Predictions of a model fitted to DFT:

Calculations on orthorhombic Cu2ZnSiSe2S2 (Pmn21) with ML-r2SCAN yield a r2SCAN electronic dielectric constant of 7.3.